| Formula | Space group | System | Method | Remark | Result |
|---|---|---|---|---|---|
| TiSnO<sub>4</sub> | Cm, #8 | In on the Sn site | ML-DD-RSH-CAM | further charges may be stable | (+1/0) CTL above the VBM 0.92 eV |
| SrMgIrZn | R3m, #160 | - | ML-r2SCAN | - | formation energy per atom -0.32 eV atom⁻¹ |
| platinum dibismuthide (PtBi<sub>2</sub>) | Cmce, #64 | (311) surface | ML-r2SCAN | - | E<sub>surf</sub> 0.48 J/m2 |
| In0.25Ga0.75Sb/InSb on InSb(110) | - | - | ML-HSE06 with spin–orbit coupling | this method failed a lab check | valence band offset E<sub>v</sub>(In<sub>0.25</sub>Ga<sub>0.75</sub>Sb) − E<sub>v</sub>(InSb) 0.15 eV |
| melt-quenched amorphous Si<sub>0.59</sub>Pb<sub>0.37</sub>Ca<sub>0.04</sub>O<sub>x</sub> | - | - | ML-r²SCAN+rVV10 | a learned potential made the glass | density (d) 4.87 g cm⁻³ |
| K<sub>4</sub>Pa<sub>3</sub>UN<sub>8</sub> | R-3m, #166 | - | ML-r2SCAN | - | electron effective mass m* 8.3 m0 |
| ScB<sub>12</sub>/Ge (100) interface | - | - | ML-r²SCAN with HSE06 band edges | this method failed a lab check | Schottky barrier height for electrons 0.45 eV |
| AuGaSiF<sub>6</sub> | Pmmm, #47 | - | ML-r2SCAN | - | G-modulus 17.8 GPa |